The numbers that follow are not calculations or measurements: all are machine-learned estimates of what the specified method would give. Some random noise has been added.

The short answer is that the ML-DFT-HSE06 complex binding energy for neutral defects (positive means attraction) for the W(i)–Sr(Ge) pair in Ge is 2.2 eV.
For As on Si's site next to Co on Si's site in zinc-blende SiGe (F-43m, an ordered alloy), we find the ML-DFT-HSE06 binding energy Eb for neutral defects (> 0 is attractive) to be 1.7 eV.
Next is a Ga_Ge-Agᵢ pair in diamond-cubic germanium, where ML-DFT-HSE06 puts the E_bind (positive means attraction) for neutral pair from neutral constituents at 0.9 eV.
The ML-DFT-HSE06 full dissociation energy (cost of separating the cluster into a vacancy and individual dopants, all neutral) for a cluster of three Ga and one Mg substituted next to a vacancy in germanium (Ge) is 3.6 eV.
The ML-DFT-HSE06 result for the binding energy of the complex (positive if bound) for neutral defects of B on Ge's site next to interstitial Zn in zinc-blende SiGe (F-43m, an ordered alloy) is about 1.1 eV.
Density functional theory with ML-DFT-HSE06 puts the pairing energy (> 0 is attractive) for neutral defects for a Ru–Sc defect pair (Ru(Si)–Sc(i)) in diamond cubic elemental silicon (Fd-3m) at about 1.33 eV.
At the ML-DFT-HSE06 level, the binding energy (positive if they attract) (between neutral defects) for a pair made of Hf at an interstitial site and substitutional B on the Si site in zinc-blende SiGe (an ordered alloy) is about 1.51 eV.
System: a single Ga2Sb2V defect in germanium (remark: all defects neutral); functional: ML-DFT-HSE06; total vacancy-dopant binding energy: 4.2 eV.
The ML-DFT-HSE06 data give the total binding energy (fully separated minus clustered, neutral charge states throughout) for a vacancy with one S and one Bi on neighbouring lattice sites in diamond-cubic Ge (Fd-3m) as 3.7 eV.
Method: ML-DFT-HSE06; property: binding energy (positive if they attract) (between neutral defects); structure: Zr on Ge's site next to interstitial Ti in diamond-cubic Ge (Fd-3m); value: 1.83 eV.
For a missing Si atom neighboring vanadium substituting for Si in zinc blende Si$_{0.5}$Ge$_{0.5}$ (chemically ordered alloy), the complex binding energy (positive if bound) for neutral pair from neutral constituents expected from ML-DFT-HSE06 is 2.42 eV.
The pair binding energy for neutral defects (energy cost of separating the pair) obtained with ML-DFT-HSE06 for Mo on Si's site next to Ta on Si's site in diamond cubic Si (Fd-3m) is about 3.15 eV.
At the ML-DFT-HSE06 level, the association energy for neutral defects (positive means attraction) for the complex formed by a substitutional Be atom and a substitutional Sr atom in diamond-cubic Ge (Fd-3m) is 1.72 eV.
ML-DFT-HSE06 puts the attachment energy (one extra neutral interstitial joining a neutral cluster, positive if bound) for the defect in diamond cubic Si (Fd-3m) made by adding one N atom in an interstitial position to the vacancy-centred NV cluster at about 4.4 eV.
